# Output of a DFT surrogate for materials that may not exist

ML-HSE06+SOC gives a GaSb0.5As0.5/In0.875Ga0.125As0.0625P0.9375 heterostructure on a (001) InP substrate (remark: this method failed a lab check) an electron barrier from the first layer into the second of -0.17 eV.